TmMgZr in Pmma, (012) surface; ML-RPBE; adsorption energy of H by RPBE -0.9 eV
nickel gallium germanide Ni<sub>4</sub>GaGe<sub>3</sub> in No. 26, (010) face; ML-r2SCAN meta-GGA; adsorption energy of H by r2SCAN -0.4 eV
Mg2HfO4 in I4/mmm, (001) surface; ML-r2SCAN meta-GGA; adsorption energy of H2O by r2SCAN -0.9 eV
intermetallic NiBe<sub>3</sub> in No. 221, (210) face; ML-r2SCAN meta-GGA; adsorption energy of H by r2SCAN -0.7 eV
Mg<sub>4</sub>Ni<sub>4</sub>RuS<sub>3</sub>In<sub>4</sub> in No. 215, (110) face; ML-RPBE; adsorption energy of H by RPBE -0.5 eV
calcium zirconium phosphide Ca<sub>4</sub>ZrP<sub>4</sub> in No. 137, (110) face; ML-r2SCAN meta-GGA; adsorption energy of H by r2SCAN 0.2 eV
yttrium palladium selenide YPd<sub>5</sub>Se in No. 123, (001) face; ML-r2SCAN meta-GGA; adsorption energy of H by r2SCAN -0.6 eV
ordered Zr<sub>0.5</sub>Ti<sub>0.5</sub>C in No. 166, (10-14) face; ML-r2SCAN meta-GGA; adsorption energy of CH3 by r2SCAN 0.3 eV
intermetallic Y<sub>2</sub>Cu<sub>2</sub>Mg in No. 71, (001) face; ML-r2SCAN meta-GGA; adsorption energy of OH by r2SCAN -2.6 eV
Mn2Zr3 in R-3m, (0001) surface; ML-r2SCAN meta-GGA; adsorption energy of OOH by r2SCAN 1.5 eV
intermetallic Zr<sub>4</sub>BiCo<sub>7</sub> in No. 24, (312) face; ML-BEEF-vdW, on RPBE's structures; adsorption energy of H by BEEF-vdW -0.8 eV
Nb<sub>2</sub>CSeS in No. 156, (0001) face; ML-RPBE; adsorption energy of H by RPBE 0.5 eV
iron aluminum fluoride FeAlF<sub>6</sub> in No. 148, (10-11) face; ML-r2SCAN meta-GGA; adsorption energy of H by r2SCAN -0.5 eV
intermetallic LaPtMg in No. 62, (101) face; an ML model of the study of adsorption in HSE06 (starting from r²SCAN's structures); adsorption energy of H by HSE06 -0.7 eV
In<sub>2</sub>(CO<sub>3</sub>)<sub>3</sub> in No. 155, (10-14) face; an ML model of the study of adsorption in HSE06+D4 (starting from r²SCAN's structures); adsorption energy of N by HSE06+D4 2.9 eV
intermetallic YSc<sub>4</sub>Pd<sub>5</sub> in No. 123, (201) face; an ML model of the study of adsorption in HSE06+D4 (starting from r²SCAN's structures); adsorption energy of H by HSE06+D4 -0.9 eV
intermetallic ZrReAg in No. 189, (10-10) face; ML-RPBE; adsorption energy of H by RPBE -0.8 eV
In4SbP3 in I-42m, (103) surface; an ML model of the study of adsorption in HSE06+D4 (starting from r²SCAN's structures); adsorption energy of N by HSE06+D4 1.0 eV
palladium selenide Pd<sub>3</sub>Se<sub>4</sub> in No. 227, (111) face; ML-r2SCAN meta-GGA; adsorption energy of S by r2SCAN 0.0 eV
Y<sub>3</sub>Ge<sub>2</sub>Te in No. 59, (021) face; ML-r2SCAN meta-GGA; adsorption energy of H by r2SCAN -0.4 eV
CaLaNiCuGe<sub>2</sub>N<sub>2</sub> in No. 25, (111) face; ML-RPBE; adsorption energy of N by RPBE 0.7 eV
Na<sub>2</sub>ZnSiSe<sub>4</sub> in No. 7, (010) face; ML-RPBE; adsorption energy of CO by RPBE -0.2 eV
intermetallic Au<sub>6</sub>Pt<sub>3</sub>Sc in No. 11, (31-1) face; ML-RPBE; adsorption energy of OH by RPBE -0.3 eV
niobium gallium carbide Nb<sub>4</sub>Ga<sub>2</sub>C in No. 227, (331) face; ML-r2SCAN meta-GGA; adsorption energy of CO by r2SCAN -2.9 eV